Rough figures, taken from calculations and perturbed at random

A nearest-neighbor pair of Ga in place of one Al atom and a C_O substitution in alpha-Al2O3 was studied in approximate HSE06, where its fixed-charge binding energy (q = -2) equals 0.71 eV.